Task: estimate the ML-r2SCAN result for CuRe/a-SiO<sub>2</sub> (remark: a learned potential made the glass; this method failed a lab check).
Answer: effective work function of the metal on the dielectric 4.04 eV

Q: What does ML-r2SCAN give for Fe<sub>3</sub>Mo/a-HfO<sub>2</sub> (remark: a learned potential made the glass; this method failed a lab check)?
A: The effective work function of the metal on the dielectric is 4.09 eV.

Q: What does ML-r2SCAN give for RhPt/a-SiO<sub>2</sub> (remark: a learned potential made the glass; this method failed a lab check)?
A: The effective work function of the metal on the dielectric is 4.92 eV.

Task: estimate the ML-r2SCAN result for crystalline ZrWC<sub>2</sub>/a-HfO<sub>2</sub> (remark: a learned potential made the glass; this method failed a lab check).
Answer: effective work function of the metal on the dielectric 4.01 eV

Task: estimate the ML-r2SCAN result for crystalline Ga<sub>3</sub>TlC<sub>4</sub>/a-ZrO<sub>2</sub>, interfacial oxygen 4.5 nm⁻² (remark: a learned potential made the glass; this method failed a lab check).
Answer: effective work function of the metal on the dielectric 4.12 eV

Q: What does ML-r2SCAN give for Si<sub>3</sub>Zr/a-HfO<sub>2</sub> (remark: a learned potential made the glass; this method failed a lab check)?
A: The effective work function of the metal on the dielectric is 3.75 eV.

Task: estimate the ML-r2SCAN result for Ni<sub>3</sub>Pb/a-ZrO<sub>2</sub> (remark: a learned potential made the glass; this method failed a lab check).
Answer: effective work function of the metal on the dielectric 4.22 eV

Task: estimate the ML-r2SCAN result for Co<sub>3</sub>Nb/a-ZrO<sub>2</sub>, interfacial oxygen 7 nm⁻² (remark: a learned potential made the glass; this method failed a lab check).
Answer: effective work function of the metal on the dielectric 4.60 eV

Q: What does ML-r2SCAN give for Hf3Be on amorphous HfO2 (remark: a learned potential made the glass; this method failed a lab check)?
A: The effective work function of the metal on the dielectric is 3.50 eV.

Q: What does ML-r2SCAN give for SrZr/a-SiO<sub>2</sub> (remark: a learned potential made the glass; this method failed a lab check)?
A: The effective work function of the metal on the dielectric is 2.88 eV.

Task: estimate the ML-r2SCAN result for Ti3Al on amorphous SiO2 (remark: a learned potential made the glass; this method failed a lab check).
Answer: effective work function of the metal on the dielectric 3.88 eV

Q: What does ML-r2SCAN give for largely disordered CuHf/a-ZrO<sub>2</sub>, interfacial oxygen 7 nm⁻² (remark: a learned potential made the glass; this method failed a lab check)?
A: The effective work function of the metal on the dielectric is 3.61 eV.

Q: What does ML-r2SCAN give for crystalline TiPd/a-HfO<sub>2</sub> (remark: a learned potential made the glass; this method failed a lab check)?
A: The effective work function of the metal on the dielectric is 3.83 eV.

Task: estimate the ML-r2SCAN result for crystalline Zr<sub>3</sub>Mg/a-HfSiO<sub>4</sub> (remark: a learned potential made the glass; this method failed a lab check).
Answer: effective work function of the metal on the dielectric 3.84 eV

Q: What does ML-r2SCAN give for crystalline V<sub>3</sub>ZrN<sub>4</sub>/a-HfO<sub>2</sub>, interfacial oxygen 2 nm⁻² (remark: a learned potential made the glass; this method failed a lab check)?
A: The effective work function of the metal on the dielectric is 4.40 eV.

Task: estimate the ML-r2SCAN result for largely disordered Ni<sub>3</sub>Hf/a-ZrO<sub>2</sub> (remark: a learned potential made the glass; this method failed a lab check).
Answer: effective work function of the metal on the dielectric 3.82 eV

Q: What does ML-r2SCAN give for Re<sub>3</sub>Lu/a-HfO<sub>2</sub> (remark: a learned potential made the glass; this method failed a lab check)?
A: The effective work function of the metal on the dielectric is 3.49 eV.

Q: What does ML-r2SCAN give for LaTl/a-ZrO<sub>2</sub> (remark: a learned potential made the glass; this method failed a lab check)?
A: The effective work function of the metal on the dielectric is 3.57 eV.

Task: estimate the ML-r2SCAN result for NbSb/a-Al<sub>2</sub>O<sub>3</sub> (remark: a learned potential made the glass; this method failed a lab check).
Answer: effective work function of the metal on the dielectric 4.58 eV

Q: What does ML-r2SCAN give for crystalline NbTi/a-HfO<sub>2</sub>, interfacial oxygen 7 nm⁻² (remark: a learned potential made the glass; this method failed a lab check)?
A: The effective work function of the metal on the dielectric is 3.75 eV.

Q: What does ML-r2SCAN give for TaSi on amorphous Al2O3 with 2 O/nm² between them (remark: a learned potential made the glass; this method failed a lab check)?
A: The effective work function of the metal on the dielectric is 4.45 eV.

Task: estimate the ML-r2SCAN result for Zr<sub>3</sub>Sc/a-ZrO<sub>2</sub> (remark: a learned potential made the glass; this method failed a lab check).
Answer: effective work function of the metal on the dielectric 3.66 eV

Task: estimate the ML-r2SCAN result for largely disordered Ni<sub>3</sub>Lu/a-Al<sub>2</sub>O<sub>3</sub>, interfacial oxygen 2 nm⁻² (remark: a learned potential made the glass; this method failed a lab check).
Answer: effective work function of the metal on the dielectric 3.86 eV

Q: What does ML-r2SCAN give for largely disordered Zn<sub>3</sub>Os/a-ZrO<sub>2</sub> (remark: a learned potential made the glass; this method failed a lab check)?
A: The effective work function of the metal on the dielectric is 3.94 eV.